{"compound": "cubic Al1 Au1 Si1", "space_group": "F4̄3m", "method": "ML-PBEsol with spin–orbit coupling", "resistivity at 300 K [μΩ cm]": 18.7}
{"compound": "triclinic Ge4 S4 Sb1 Sn4", "space_group": "P1̄", "method": "ML-DFT (r2SCAN)", "resistivity at 300 K [μΩ cm]": 86}
{"compound": "orthorhombic In1 La3 Sn6", "space_group": "Cmmm", "method": "ML-DFT (r2SCAN)", "resistivity at 300 K [μΩ cm]": 51}
{"compound": "orthorhombic Au1 Ga2 La3", "space_group": "P2₁2₁2₁", "method": "ML-DFT (PBEsol)", "resistivity at 300 K [μΩ cm]": 267}
{"compound": "monoclinic C8 Hf2 Mo15 Si1", "space_group": "C2/m", "method": "ML-DFT (r2SCAN)", "resistivity at 300 K [μΩ cm]": 95}
{"compound": "Cu3Au-type Sc₃In", "method": "ML-DFT (PBEsol)", "resistivity at 300 K [μΩ cm]": 41.5}
{"compound": "RuP2", "space_group": "C2/m", "method": "ML-PBEsol with spin–orbit coupling", "resistivity at 300 K [μΩ cm]": 43.3}
{"compound": "Ti₂CdC MAX phase", "method": "ML-DFT (r2SCAN)", "resistivity at 300 K [μΩ cm]": 15.4}
{"compound": "orthorhombic B8 Fe11 Sc1 Y2", "space_group": "Pmmm", "method": "ML-DFT (PBEsol)", "resistivity at 300 K [μΩ cm]": 55}
{"compound": "Hf4ZrP5", "space_group": "I4/m", "method": "ML-DFT (r2SCAN)", "resistivity at 300 K [μΩ cm]": 21.1}
{"compound": "cubic Pt3 W1", "space_group": "Pm3̄m", "method": "ML-DFT (r2SCAN)", "resistivity at 300 K [μΩ cm]": 28.0}
{"compound": "orthorhombic ordered Be₂TlGa₀.₅Al₀.₅", "space_group": "Cmcm", "method": "ML-DFT (r2SCAN)", "resistivity at 300 K [μΩ cm]": 16.2}
{"compound": "orthorhombic Cr1 Ga2 Ni2", "space_group": "Cmcm", "method": "ML-DFT (PBEsol)", "resistivity at 300 K [μΩ cm]": 39.2}
{"compound": "tetragonal Cr1 Fe1 Rh2", "space_group": "I4̄m2", "method": "ML-DFT (r2SCAN)", "resistivity at 300 K [μΩ cm]": 16.4}
{"compound": "orthorhombic C1 Sc2", "space_group": "Pbcn", "method": "ML-DFT (r2SCAN)", "resistivity at 300 K [μΩ cm]": 72}
{"compound": "orthorhombic Al1 Pd1 Sr1", "space_group": "Pbcm", "method": "ML-DFT (r2SCAN)", "resistivity at 300 K [μΩ cm]": 28.1}
{"compound": "monoclinic Au1 Mo1 Ta1", "space_group": "P2₁/m", "method": "ML-DFT (PBEsol)", "resistivity at 300 K [μΩ cm]": 26.1}
{"compound": "orthorhombic N3 Ta1 Zr1", "space_group": "C222₁", "method": "ML-DFT (r2SCAN)", "resistivity at 300 K [μΩ cm]": 65}
{"compound": "Ca4Ac2Cu2Pd6Pt", "space_group": "I222", "method": "ML-DFT (r2SCAN)", "resistivity at 300 K [μΩ cm]": 18.7}
{"compound": "hexagonal Al6 Fe6 Y1", "space_group": "P6/mmm", "method": "ML-DFT (PBEsol)", "resistivity at 300 K [μΩ cm]": 48}
{"compound": "hexagonal As1 Ba1 Ir1", "space_group": "P6̄m2", "method": "ML-PBEsol with spin–orbit coupling", "resistivity at 300 K [μΩ cm]": 48}
{"compound": "cubic Ag1 Mn2 S4", "space_group": "Fd3̄m", "method": "ML-DFT (r2SCAN)", "resistivity at 300 K [μΩ cm]": 99}
{"compound": "La3Y4In2Ag3", "space_group": "Pc", "method": "ML-PBEsol with spin–orbit coupling", "resistivity at 300 K [μΩ cm]": 189}
{"compound": "monoclinic As6 Co1 Pd8 Ru3", "space_group": "C2/m", "method": "ML-PBEsol with spin–orbit coupling", "resistivity at 300 K [μΩ cm]": 58}
{"compound": "Mn3Nb2Si3Ge3Rh7", "space_group": "Pmn21", "method": "ML-DFT (r2SCAN)", "resistivity at 300 K [μΩ cm]": 73}
{"compound": "hexagonal Be2 C2 Zr1", "space_group": "P6₃/mmc", "method": "ML-DFT (PBEsol)", "resistivity at 300 K [μΩ cm]": 22.5}
{"compound": "cubic Cr1 Pd1", "space_group": "Fm3̄m", "method": "ML-DFT (PBEsol)", "resistivity at 300 K [μΩ cm]": 28.7}
{"compound": "Sc2CoNi4Be2", "space_group": "I4/mmm", "method": "ML-DFT (r2SCAN)", "resistivity at 300 K [μΩ cm]": 15.8}
{"compound": "LaRu3", "space_group": "Pm-3m", "method": "ML-DFT (r2SCAN)", "resistivity at 300 K [μΩ cm]": 35.3}
{"compound": "Cu5Ge2", "space_group": "R-3m", "method": "ML-DFT (r2SCAN)", "resistivity at 300 K [μΩ cm]": 9.4}
{"compound": "hexagonal Ba5 Hg3", "space_group": "P6₃/mcm", "method": "ML-DFT (r2SCAN)", "resistivity at 300 K [μΩ cm]": 179}
{"compound": "NbOs6Ru3O20", "space_group": "P21/c", "method": "ML-DFT (r2SCAN)", "resistivity at 300 K [μΩ cm]": 35.5}